Surrogate-model predictions (not calculations)

Crystal & Space group & Theory & Bulk modulus K [GPa] \\
\hline
Li2Al2SiGeS8 & P-1 & ML-r²SCAN+rVV10 & 29.5 \\
Cs4Fe2Mo5O20 & No. 82 & ML-r²SCAN+U & 20.9 \\
CrBiSe & No. 29 & ML-DFT (r2SCAN) & 66 \\
LaMg2AuGa & No. 107 & ML-DFT (r2SCAN) & 64 \\
In8Mn7O24 & No. 12 & ML-r²SCAN+U & 177 \\
Sc7Cr3CoN8 & No. 82 & ML-DFT (r2SCAN) & 187 \\
Sr2ZrSe4 & No. 65 & ML-DFT (r2SCAN) & 38.5 \\
RbLaZn2Sb2O & No. 129 & ML-r²SCAN+rVV10 & 40.6 \\
MgIn4GeSe8 & P-3m1 & ML-r²SCAN+D4 & 37.3 \\
Ta5Pt8N & No. 166 & ML-DFT (r2SCAN) & 272 \\
C5H8N2S & Cmcm & ML-r²SCAN+rVV10 & 12.8 \\
YMg2 & P-3m1 & ML-DFT (PBEsol) & 41.3 \\
Nb3Zn2GaBiIr3 & Cm & ML-DFT (r2SCAN) & 180 \\
HfW2N4 & No. 38 & ML-DFT (r2SCAN) & 279 \\
Zn6ReTc2Sn3 & No. 191 & ML-DFT (r2SCAN) & 126 \\
HfNF & No. 20 & ML-r²SCAN+rVV10 & 178 \\
SrGd6Mn5O18 & No. 4 & ML-r²SCAN+U & 165 \\
Hf3ScCr12Ni3 & P6/mmm & ML-DFT (r2SCAN) & 120 \\
LaAl3SbAs3 & No. 160 & ML-DFT (r2SCAN) & 63 \\
CaY2ZrN3 & C2/m & ML-DFT (PBEsol) & 114 \\
Ba4Cd17In10Ni2Rh2 & No. 46 & ML-DFT (r2SCAN) & 55 \\
SrAu2GaSn & No. 119 & ML-DFT (r2SCAN) & 72 \\
CaZr & No. 152 & ML-DFT (r2SCAN) & 36.6 \\
Zr4NiAl2O & No. 164 & ML-DFT (r2SCAN) & 132 \\